Predictions of a model fitted to DFT for possibly hypothetical materials.

We ran ML-DFT (r2SCAN) on the (132) surface of Hf5VSi4 (space group P4/m) and found that its adsorption energy of S by r2SCAN is -3.6 eV. We ran ML-RPBE on a (010)-oriented surface of Hf3Fe9Cu6Si2 (space group Cmc21) and found that its adsorption energy of H by RPBE is -0.5 eV. We ran an ML model of the study of adsorption in HSE06+D4 (starting from r2SCAN's structures) on a (121)-oriented surface of Au5As2 (space group Ibam) and found that its adsorption energy of N by HSE06+D4 is 1.7 eV. When the (0001) surface of VHoC2 (space group R-3m) is calculated with an ML model of the study of adsorption in HSE06 (starting from r2SCAN's structures), the adsorption energy of H by HSE06 is -1.1 eV. We ran an ML model of the study of adsorption in HSE06 (starting from r2SCAN+rVV10's structures) on a (112)-oriented surface of SrAg8Cd15Al8S32 (space group I-4) and found that its adsorption energy of O by HSE06 is 1.2 eV. When the (10-10) surface of Fe2BSi (space group P63/mmc) is calculated with ML-RPBE, the adsorption energy of CO by RPBE is -1.3 eV. When a (001)-oriented surface of Hf3Co2Ru (space group P4/mmm) is calculated with ML-RPBE, the adsorption energy of H by RPBE is -0.7 eV. We ran an ML model of the study of adsorption in HSE06 (starting from r2SCAN's structures) on a (001)-oriented surface of Hf7Sn3N2 (space group I4/mmm) and found that its adsorption energy of H by HSE06 is 0.2 eV. When a (201)-oriented surface of BaPdSb2 (space group Cmcm) is calculated with ML-RPBE, the adsorption energy of H by RPBE is 0.3 eV. When a (100)-oriented surface of Si2N3 (space group Pnma) is calculated with ML-RPBE, the adsorption energy of H by RPBE is -0.8 eV. We ran an ML model of the study of adsorption in HSE06+D4 (starting from r2SCAN+rVV10's structures) on a (001)-oriented surface of Hf6ZrIn (space group Amm2) and found that its adsorption energy of HCOO by HSE06+D4 is -3.9 eV. We ran an ML model of the study of adsorption in HSE06+D4 (starting from r2SCAN's structures) on the (110) surface of Y5Nb2O12 (space group P-1) and found that its adsorption energy of H by HSE06+D4 is -0.2 eV.